Estimates for ideal, clean interfaces

According to ML-r2SCAN+rVV10, the Pt (100)/WSi2 (110) interface has a work of separation of 4.99 J/m².

At the ML-r2SCAN+rVV10 level, the WTe2 (001)/LaSn3 (110) interface shows a work of separation of 0.65 J/m².

At the ML-r2SCAN+rVV10 level, the WC (10-10)/CoSn2 (110) interface shows a work of separation of 2.48 J/m².

According to ML-r2SCAN+rVV10, Fd-3m LiZn(111) on Pm-3m PdCu3(110) has a work of separation of 2.88 J/m².

According to ML-r2SCAN+rVV10, the TmMg (100)/Pt2Si3 (10-10) interface has a work of separation of 3.3 J/m².

According to ML-r2SCAN+rVV10, the hexagonal Co (0001)/PdTe (10-10) interface has a work of separation of 1.92 J/m².

At the ML-r2SCAN+rVV10 level, Fm-3m ScAs(100) on Fm-3m ZrB12(111) shows a work of separation of 2.18 J/m².

At the ML-r2SCAN+rVV10 level, the TiSi2 (111) [Fddd]/Pt3Si (110) interface shows a work of separation of 3.43 J/m².

According to ML-r2SCAN+rVV10, the LiZn (111)/YZn (111) interface has a work of separation of 1.79 J/m².

According to ML-r2SCAN+rVV10, Imma BaAg2(112) on P6/mmm LaGa2(10-12) has a work of separation of 1.48 J/m².

According to ML-r2SCAN+rVV10, the interface between CuZn (110) and La2SiO5 (100) (remark: this method failed a lab check: a work of adhesion's change between two substrates) has a work of separation of 0.84 J/m².

At the ML-r2SCAN+rVV10 level, the interface between NiAl (110) and MoN (10−10) (remark: this method has passed no lab check, and failed one on pairs that react) shows a work of separation of 2.24 J/m².

According to ML-r2SCAN+rVV10, Fm-3m YSb(100) on Fd-3m YNi2(111) has a work of separation of 1.95 J/m².

At the ML-r2SCAN+rVV10 level, the CoSi (110)/CoO (100) interface (remark: this method failed a lab check: work of separation) shows a work of separation of 1.38 J/m².

According to ML-r2SCAN+rVV10, the CaBr2 (010)/LaTaO4 (001) interface has a work of separation of 0.47 J/m².

At the ML-r2SCAN+rVV10 level, the YCuS2 (100)/RbN3 (001) interface shows a work of separation of 0.81 J/m².

At the ML-r2SCAN+rVV10 level, I41/amd LuPO4(110) on Fm-3m KH(100) shows a work of separation of 0.32 J/m².

At the ML-r2SCAN+rVV10 level, Pnma Pd3B(001) on R-3m Y2C(10-14) shows a work of separation of 2.94 J/m².

At the ML-r2SCAN+rVV10 level, the Pt (100)/KErS2 (10-14) interface (remark: this method failed a lab check: work of separation) shows a work of separation of 1.74 J/m².

According to ML-r2SCAN+rVV10, the interface between Sb (0001) and Pd-terminated PdCoO2 (0001) (remark: this method has passed no lab check, and failed one on pairs that react) has a work of separation of 2.61 J/m².

According to ML-r2SCAN+rVV10, the Rh (110)/Si (110) interface (remark: this method failed a lab check: work of separation) has a work of separation of 5.44 J/m².

At the ML-r2SCAN+rVV10 level, the SrSiO3 (11-1)/tetragonal HfO2 (001) interface shows a work of separation of 1.09 J/m².

According to ML-r2SCAN+rVV10, Pm-3m SrTiO3(110) on P63/mmc TlInS2(10-12) has a work of separation of 0.88 J/m².

According to ML-r2SCAN+rVV10, the interface between Y (0001) and Y2Si2O7 (110) (remark: this method failed a lab check: a work of adhesion's change between two substrates) has a work of separation of 1.42 J/m².

According to ML-r2SCAN+rVV10, the AuSn4 (010)/SrNb4O6 (001) interface has a work of separation of 0.97 J/m².

According to ML-r2SCAN+rVV10, the WC (10-10)/PtCoO2 (0001) interface has a work of separation of 5.85 J/m².

At the ML-r2SCAN+rVV10 level, the RuAl (110)/SrSn2As2 (0001) interface shows a work of separation of 1.73 J/m².

At the ML-r2SCAN+rVV10 level, the MoSi2 (101)/SrF2 (110) interface (remark: this method failed a lab check: work of separation) shows a work of separation of 0.65 J/m².

At the ML-r2SCAN+rVV10 level, the TbAs (100)/PtGeSe (100) interface (remark: this method failed a lab check: work of separation) shows a work of separation of 1.28 J/m².

According to ML-r2SCAN+rVV10, the Mo3Ga (111)/Ni3N (0001) interface has a work of separation of 4.51 J/m².

According to ML-r2SCAN+rVV10, the V3Sb (110)/Ti2Se (100) interface has a work of separation of 4.34 J/m².

At the ML-r2SCAN+rVV10 level, the interface between Ce (111) and Mo-terminated Mo3Si (001) (remark: this method has passed no lab check, and failed one on pairs that react) shows a work of separation of 3.42 J/m².